# Learned estimates of DFT results for materials that may not exist (not calculations)

## InPtCa2O6 (P21/c, no. 14)
ML-r2SCAN results
highest plasma frequency: 1.18 eV

## La3Mg3Ag7Te3S12 (I-4m2)
ML-r2SCAN results
highest plasma frequency: 3.40 eV

## PtNi (Pmmn, no. 59)
ML-r2SCAN results
highest plasma frequency: 6.60 eV

## Fe4Si5 (P63/mcm)
ML-r2SCAN results
highest plasma frequency: 3.34 eV

## GaMg2Y (P4/mmm, no. 123)
ML-r2SCAN results
highest plasma frequency: 5.23 eV

## Hf3Ti3Nb2N2 (C2/m)
ML-r2SCAN results
highest plasma frequency: 3.49 eV

## YLa3C6N2 (P4/mmm, no. 123)
ML-r2SCAN results
highest plasma frequency: 4.56 eV

## Rh6CrMg (Fmmm, no. 69)
ML-r2SCAN results
highest plasma frequency: 4.58 eV

## CoFeIn (Imma, no. 74)
ML-r2SCAN results
highest plasma frequency: 4.90 eV

## ZnCuTa (I4mm, no. 107)
ML-r2SCAN results
highest plasma frequency: 6.68 eV

## RuCd3Y2 (P63/mmc, no. 194)
ML-r2SCAN results
highest plasma frequency: 3.69 eV

## MnCo2Ir (P4/mmm)
ML-r2SCAN results
highest plasma frequency: 5.44 eV